# Neural-network predictions for materials that may not exist (not first-principles results)

| Crystal | Symmetry | Method | Static dielectric constant ε_0 |
|---|---|---|---|
| NaCaP | F-43m | ML-r²SCAN0 | 9 |